Rough figures, taken from calculations and perturbed at random.

[approximate r2SCAN (Ansatz, on VASP's structure)] The segregation energy relative to the bulk for Ga_Si in the film at the a-Ti0.50(Si,Ge)0.50/Si0.5Ge0.5 interface (sample 11, site 1, coordination: 2 Ge, 2 Si) is about -0.60 eV.
For the segregation energy relative to the bulk for substitutional C on Si site 3 (2 Y and 3 Si neighbors) in layer 1 of the a-Y0.33Si0.67/Si interface (sample 2), the approximate HSE06 + spin-orbit coupling value is about -0.2 eV.
The predicted segregation energy relative to the bulk for an amorphous Ti0.50Si0.50 contact on Si (sample 1) with P in place of the Si atom at site 1 in the film (adjacent to 4 Ti and 1 Si), using approximate HSE06 + spin-orbit coupling, is -1.1 eV.
For Sb for Ge in plane 4 (site 3, with 2 Ge and 2 Si as neighbours) at a contact of amorphous Ti0.50(Si,Ge)0.50 on Si0.5Ge0.5, sample 22, the segregation energy relative to the bulk expected from approximate r2SCAN (VASP, relaxed) is about -0.46 eV.
For an amorphous Ni0.50(Si,Ge)0.50 contact on Si0.5Ge0.5 (sample 4) with In in place of the plane-2 Si atom at site 4 (adjacent to 1 Ni, 2 Ge and 2 Si), the segregation energy relative to the bulk expected from approximate HSE06 + spin-orbit coupling is -0.70 eV.
The approximate HSE06 + spin-orbit coupling prediction for the segregation energy relative to the bulk of substitutional Se on Si site 2 (1 Ti and 4 Si neighbors) in layer 2 of the a-Ti0.50Si0.50/Si interface (sample 3) is about -1.0 eV.
Approximate r2SCAN (VASP, relaxed) puts the segregation energy relative to the bulk for the indium impurity occupying silicon site 1 in plane 2, surrounded by 4 Si, at an amorphous Ti0.33Si0.67 contact on silicon (sample 4) at about -0.28 eV.
The approximate r2SCAN (Ansatz, on VASP's structure, k points: 3) data give the segregation energy relative to the bulk for Se for Si in plane 5 (site 8, with 4 Si as neighbours) at a contact of amorphous Ti0.50Si0.50 on Si, wide sample 1 as about 0.12 eV.
With exchange and correlation described by approximate r2SCAN (Ansatz, on VASP's structure), the segregation energy relative to the bulk for the antimony impurity occupying silicon site 1 in plane 4, surrounded by 4 Si, at an amorphous Pt0.50Si0.50 contact on silicon (sample 1) is -0.42 eV.
Within approximate r2SCAN (Ansatz, on VASP's structure, k points: 4), the segregation energy relative to the bulk for an amorphous Ti0.50Ge0.50 contact on Ge (sample 2) with Se in place of the Ge atom at site 7 in the film (adjacent to 4 Ti and 1 Ge) comes to about -2.94 eV.
In the approximate r2SCAN (VASP, relaxed) description of C for Si in plane 2 (site 1, with 2 Ge and 2 Si as neighbours) at a contact of amorphous Ti0.50(Si,Ge)0.50 on Si0.5Ge0.5, sample 17, the segregation energy relative to the bulk is about -0.37 eV.
For the tin impurity occupying silicon site 2 in plane 3, surrounded by 4 Si, at an amorphous Mo0.33Si0.67 contact on silicon (sample 2), the segregation energy relative to the bulk expected from approximate HSE06 + spin-orbit coupling is about 0.03 eV.
This section concerns substitutional C on Si site 4 (3 Ti and 3 Si neighbors) in layer 2 of the a-Ti0.50Si0.50/Si interface (sample 14), whose segregation energy relative to the bulk in approximate r2SCAN (Ansatz, unrelaxed) is about 0.2 eV.
Approximate r2SCAN (Ansatz, on VASP's structure) puts the segregation energy relative to the bulk for B for Si in plane 5 (site 2, with 4 Si as neighbours) at a contact of amorphous Ti0.50Si0.50 on Si, sample 10 at -0.03 eV.
